Surrogate-model predictions

{"formula": "4H-SiC", "sg": "P63mc", "case": "F on C's site next to interstitial C", "xc": "ML-HSE06", "energy gain upon F_C(+1) + C_i(-2) → F_C–C_i(-1) [eV]": 4.81}
{"formula": "alpha-Ge", "case": "Be on Ge's site next to interstitial Ge", "xc": "estimated HSE06", "neutral-state association energy [eV]": 2.75}
{"formula": "m-HfO2", "case": "Mg_Hf-Se_O pair", "xc": "ML-estimated HSE06", "Fermi-level-dependent binding energy at the conduction band's bottom [eV]": 0.78}
{"formula": "monoclinic ZrO2", "sg": "P21/c", "case": "interstitial O next to interstitial vanadium (V, which isn't a vacancy)", "xc": "surrogate HSE06", "pairing energy (positive = bound) for (O_i-vanadium_i)⁻³ from O_i⁻² + vanadium_i⁻¹ [eV]": 0}
{"formula": "alpha-Al2O3", "sg": "R-3c", "case": "Ge on Al's site next to Te on O's site", "xc": "ML-HSE06", "binding energy (positive if they attract) (Ge_Al(+1) + Te_O(+2) → Ge_Al–Te_O(+3)) [eV]": -0.43}